compound & symmetry & case & functional & heat of solution with respect to the pure elemental solute [eV] \\
\hline
Nb & Im-3m & dilute Sr solute & ML-DFT (r2SCAN) & 3.37 \\
Mo & Im-3m & dilute Zr solute & ML-DFT (r2SCAN) & -0.18 \\
elemental rhodium (Rh) & - & single gold impurity atom & ML-DFT (r2SCAN) & 0.79 \\
copper (Cu) & - & single bismuth impurity atom & ML-DFT (r2SCAN) & 1.93 \\
elemental chromium (Cr) & Im-3m, No. 229 & single gallium impurity atom & ML-DFT (r2SCAN) & -0.15 \\
W & P63/mmc & dilute P solute & ML-DFT (r2SCAN) & 1.14 \\
iridium (Ir) & Fm-3m, No. 225 & single aluminum impurity atom & ML-DFT (r2SCAN) & -1.69 \\
hafnium metal (Hf) & P6_3/mmc, No. 194 & single nickel impurity atom & ML-DFT (r2SCAN) & 0.69 \\
palladium (Pd) & - & single zirconium impurity atom & ML-DFT (r2SCAN) & -3.67 \\
In & I4/mmm & dilute Mg solute & ML-DFT (r2SCAN) & -0.02 \\
bcc calcium metal & - & single antimony impurity atom & ML-DFT (r2SCAN) & -2.17 \\